Machine-learning estimates, not calculations

[estimated r2SCAN+rVV10] interface between Ce(001) and LiYF4(112) (remark: this method failed a lab check: a work of adhesion's change between two substrates): interface separation energy = 0.79 J m-2
[estimated r2SCAN+rVV10] B2 YAg(110) on cubic FeNi3(111): work of separation per unit area = 3.38 J m-2
[estimated r2SCAN+rVV10] cubic YB12(111) on hexagonal Ta2AlC(0001): work of separation per unit area = 8.14 J m-2
[estimated r2SCAN+rVV10] aragonite-type LaBO3(101) on orthorhombic ScAlN2(010) [wurtzite (10-10)]: work of separation per unit area = 1.77 J m-2
[estimated r2SCAN+rVV10] orthorhombic Cr3C2(001) on fcc Rh(100): work of separation per unit area = 6.04 J m-2
[estimated r2SCAN+rVV10] cubic LaRh2(111) on B2 VTc(111): work of separation per unit area = 3.6 J m-2
[estimated r2SCAN+rVV10] interface between La(111) and corundum-type Ga2O3(11−20) (remark: this method failed a lab check: a work of adhesion's change between two substrates): interface separation energy = 3.21 J m-2
[estimated r2SCAN+rVV10] orthorhombic SrSi6N8(010) on cubic HfO2(111): work of separation per unit area = 2.45 J m-2
[estimated r2SCAN+rVV10] cubic LiZn(111) on fluorite CaF2(111) (remark: this method failed a lab check: work of separation): work of separation per unit area = 0.62 J m-2
[estimated r2SCAN+rVV10] cubic LaRh2(100) on WC-type ZrTe(11-20): work of separation per unit area = 2.6 J m-2
[estimated r2SCAN+rVV10] P63/mmc V2GaC(10-10) on I-43d Th3P4(110) (remark: this method failed a lab check: work of separation): work of separation per unit area = 1.49 J m-2
[estimated r2SCAN+rVV10] monoclinic HfTe3(001) on bcc Ta(110): work of separation per unit area = 2.4 J m-2
[estimated r2SCAN+rVV10] cubic CdSe(110) on orthorhombic LaInO3(001): work of separation per unit area = 1.19 J m-2
[estimated r2SCAN+rVV10] bcc Mo(110) on rhombohedral CaPtF6(12-32) (remark: this method failed a lab check: work of separation): work of separation per unit area = 3.24 J m-2
[estimated r2SCAN+rVV10] hexagonal LiPd(10-10) on hexagonal Ni3N(10-11): work of separation per unit area = 3.58 J m-2
[estimated r2SCAN+rVV10] interface between Ba(110) and NbN(001) (remark: this method has passed no lab check, and failed one on pairs that react): interface separation energy = 1.11 J m-2
[estimated r2SCAN+rVV10] orthorhombic TiSi(210) on PbFCl-type BaHCl(001) (remark: this method failed a lab check: work of separation): work of separation per unit area = 0.48 J m-2
[estimated r2SCAN+rVV10] interface between La(111) and MgF2(100) (remark: this method failed a lab check: a work of adhesion's change between two substrates): interface separation energy = 0.57 J m-2
[estimated r2SCAN+rVV10] body-centered tetragonal In(001) on hexagonal Pm(0001): work of separation per unit area = 2.1 J m-2
[estimated r2SCAN+rVV10] orthorhombic CaCl2(100) on rhombohedral CaGa2As2(10-14): work of separation per unit area = 0.51 J m-2
[estimated r2SCAN+rVV10] cubic Mo3Si(110) on monoclinic MgWO4(010) (remark: this method failed a lab check: work of separation): work of separation per unit area = 1.43 J m-2
[estimated r2SCAN+rVV10] rhombohedral GeTe(11-20) on orthorhombic Ag2O3(010): work of separation per unit area = 3.06 J m-2
[estimated r2SCAN+rVV10] cubic Li2S(110) on orthorhombic Ca2SnO4(010): work of separation per unit area = 1.51 J m-2
[estimated r2SCAN+rVV10] Pm-3n Mo3Si(100) on I4/mcm Ta2Si(101): work of separation per unit area = 4.95 J m-2